ZrNb2O7 [Pa-3] by ML-DFT-HSE06 -> electronic polarizability 19.8 Å³ per formula unit
Ba4Te3Pb2O7 [C2/m] by ML-r2SCAN and r2SCAN+rVV10 -> electronic polarizability 57.3 Å³ per formula unit
Ba3LaLuS6 [R-3m] by ML-DFT-HSE06 -> electronic polarizability 43.7 Å³ per formula unit
Ag6Cl5F [C2/m] by ML-DFT-HSE06 -> electronic polarizability 30.3 Å³ per formula unit
Ag6TaVSe8 [P-4m2] by ML-r2SCAN and r2SCAN+rVV10 -> electronic polarizability 64.0 Å³ per formula unit
Ge3Sb4Se2O15 [P2/c] by ML-DFT-HSE06 -> electronic polarizability 40.2 Å³ per formula unit
AgMo(PO4)2 [C2/m] by ML-r2SCAN+U and HSE06 -> electronic polarizability 19.0 Å³ per formula unit
Nd2Zr2O5S2 [R3m] by ML-DFT-r2SCAN -> electronic polarizability 26.1 Å³ per formula unit
Ba2CrO3 [P-1] by ML-DFT-HSE06 -> electronic polarizability 13.8 Å³ per formula unit
PbNb2O6 [Pbcn] by ML-DFT-HSE06 -> electronic polarizability 17.3 Å³ per formula unit
UTiRh6O12 [P2_1/c] by ML-PBEsol+U -> electronic polarizability 40.8 Å³ per formula unit
Zr4Sb2Te8O29 [P21/c] by ML-DFT-HSE06 -> electronic polarizability 54.4 Å³ per formula unit
Zn2GaPN4 [Pmn2_1] by ML-DFT-r2SCAN -> electronic polarizability 11.7 Å³ per formula unit
KHgAsO4 [I-4] by ML-r2SCAN and HSE06 -> electronic polarizability 11.6 Å³ per formula unit
Cs3NbS4 [Pnma] by ML-DFT-HSE06 -> electronic polarizability 30.7 Å³ per formula unit
Li2Zn2Si2O7 [Ama2] by ML-DFT-HSE06 -> electronic polarizability 12.2 Å³ per formula unit